Surrogate-model predictions

Cmc2<sub>1</sub> Mg<sub>2</sub>PN<sub>3</sub>(100) grown on F-43m CdSe(110) / ML-predicted r2SCAN+rVV10 / work of separation 0.6 J/m²